Estimates for ideal, clean interfaces

I4/mmm SrGa4(101) on F-43m ZnTe(110) by ML-predicted r2SCAN+rVV10 (remark: this method failed a lab check: work of separation) -> work of interfacial separation 0.6 J/m²
Co₂MnSi(111) on top of Pd(111) by ML-predicted r2SCAN+rVV10 -> work of interfacial separation 4.2 J/m²
TaTe₄(100) on top of Na₃OCl(110) by ML-predicted r2SCAN+rVV10 (remark: this method failed a lab check: work of separation) -> work of interfacial separation 0.4 J/m²
Ru(10-10) on top of TbAs(100) by ML-predicted r2SCAN+rVV10 -> work of interfacial separation 3.2 J/m²
Fm-3m Ag(100) on P63/mmc NiSb(10-10) by ML-predicted r2SCAN+rVV10 -> work of interfacial separation 1.4 J/m²
Rb₂S(110) on top of NiF₂(110) by ML-predicted r2SCAN+rVV10 -> work of interfacial separation 0.6 J/m²
CaNb₂O₆(010) on top of LuNbO₄(010) by ML-predicted r2SCAN+rVV10 -> work of interfacial separation 1.9 J/m²
Cu(111) on top of Nb₄N₅(001) by ML-predicted r2SCAN+rVV10 -> work of interfacial separation 1.8 J/m²
P-3m1 TiSe2(0001) on Fm-3m Au(111) by ML-predicted r2SCAN+rVV10 -> work of interfacial separation 0.8 J/m²
Hf₅Te₄(110) on top of LaTaO₄(100) by ML-predicted r2SCAN+rVV10 (remark: this method failed a lab check: work of separation) -> work of interfacial separation 0.9 J/m²
Co₂B(110) on top of Zr₅Te₆(11-20) by ML-predicted r2SCAN+rVV10 -> work of interfacial separation 3.4 J/m²
Fm-3m Li3Sb(111) on Fd-3m C(111) by ML-predicted r2SCAN+rVV10 -> work of interfacial separation 1.8 J/m²
Pnma SrNbO3(101) on P42/nmc HfO2(001) by ML-predicted r2SCAN+rVV10 (remark: this method failed a lab check: work of separation) -> work of interfacial separation 1.5 J/m²
Pm-3m LaPb3(100) on Pnma SrY2O4(001) by ML-predicted r2SCAN+rVV10 (remark: this method failed a lab check: work of separation) -> work of interfacial separation 1.1 J/m²
Cmcm Nb2B3(111) on Fm-3m Ni(111) by ML-predicted r2SCAN+rVV10 -> work of interfacial separation 3.9 J/m²
Ag₃Sn(100) on top of ZnSiN₂(120) by ML-predicted r2SCAN+rVV10 (remark: this method failed a lab check: work of separation) -> work of interfacial separation 1.5 J/m²